Surrogate-model predictions

According to surrogate r²SCAN+rVV10, VN(100) (Fm-3m)/Ta2Se(001) (P4/nmm) has a work of separation of 0.78 J m⁻². At the surrogate r²SCAN+rVV10 level, BaPd(111) (Cmcm)/GaS(0001) (P6_3/mmc) (remark: this method failed a lab check: work of separation) shows a work of separation of 0.62 J m⁻². At the surrogate r²SCAN+rVV10 level, Be(10-10) (P6_3/mmc)/Xe(111) (Fm-3m) (remark: this method failed a lab check: work of separation) shows a work of separation of 0.2 J m⁻². According to surrogate r²SCAN+rVV10, Ni3Ge(110) (Pm-3m)/InGaP2(112) (P-4m2) [zincblende (110)] (remark: this method failed a lab check: work of separation) has a work of separation of 3.01 J m⁻². According to surrogate r²SCAN+rVV10, Mo(110) (Im-3m)/LaSb(100) (Fm-3m) has a work of separation of 2.23 J m⁻². According to surrogate r²SCAN+rVV10, CaSnO3(001) (Pnma)/PbTiO3(100) (P4mm) has a work of separation of 1.91 J m⁻². According to surrogate r²SCAN+rVV10, Sc3InN(100) (Pm-3m)/CoSi(110) (P2_13) has a work of separation of 3.17 J m⁻². According to surrogate r²SCAN+rVV10, CuAl2(211) (I4/mcm)/MgPd(110) (Pm-3m) has a work of separation of 2.56 J m⁻². At the surrogate r²SCAN+rVV10 level, W(110) bonded to C(0001) (graphite type) (remark: this method failed its lab check) shows a work of separation of 0.67 J m⁻². According to surrogate r²SCAN+rVV10, Fm-3m Al(110) on P63/mmc Lu(0001) has a work of separation of 2.78 J m⁻². At the surrogate r²SCAN+rVV10 level, Pt5Se4(001) (P2_1/c)/HfMo2(110) (Fd-3m) shows a work of separation of 3.35 J m⁻². According to surrogate r²SCAN+rVV10, P6422 TaSi2(10-11) on Im-3m W(110) has a work of separation of 4.51 J m⁻². According to surrogate r²SCAN+rVV10, CsAuCl3(112) (I4/mmm)/BaTe(100) (Fm-3m) has a work of separation of 0.21 J m⁻². At the surrogate r²SCAN+rVV10 level, Pb(111) (Fm-3m)/AgGaSe2(103) (I-42d) (remark: this method failed a lab check: work of separation) shows a work of separation of 0.75 J m⁻². According to surrogate r²SCAN+rVV10, Tm(0001) (P6_3/mmc)/OsSb2(010) (Pnnm) (remark: this method failed a lab check: work of separation) has a work of separation of 2.95 J m⁻². At the surrogate r²SCAN+rVV10 level, Sc2C(0001) (P-3m1)/ZrTe(10-10) (P-6m2) shows a work of separation of 2.02 J m⁻². According to surrogate r²SCAN+rVV10, ZrH2(112) (I4/mmm)/ZrO2(100) (Pca2_1) (remark: this method failed a lab check: work of separation) has a work of separation of 1.56 J m⁻². According to surrogate r²SCAN+rVV10, Ta2GaC(0001) (P6_3/mmc)/NbTe2(20-1) (C2/m) has a work of separation of 1.98 J m⁻². According to surrogate r²SCAN+rVV10, Y2C(10-14) (R-3m)/HfO2(010) (Pbca) (remark: this method failed a lab check: work of separation) has a work of separation of 2.82 J m⁻². At the surrogate r²SCAN+rVV10 level, Fm-3m Ni(111) on I4/mcm Mo5Si3(100) shows a work of separation of 4.54 J m⁻². According to surrogate r²SCAN+rVV10, HfB12(100) (Fm-3m)/Ti2GaC(0001) (P6_3/mmc) has a work of separation of 5.23 J m⁻². At the surrogate r²SCAN+rVV10 level, ZnSiAs2(100) (I-42d)/SrMoO4(001) (I4_1/a) shows a work of separation of 0.33 J m⁻². At the surrogate r²SCAN+rVV10 level, C2/c BiO2(100) on Fm-3m CaO(100) shows a work of separation of 0.54 J m⁻². At the surrogate r²SCAN+rVV10 level, Na(110) (Im-3m)/BaNbO3(100) (Pm-3m) shows a work of separation of 0.8 J m⁻².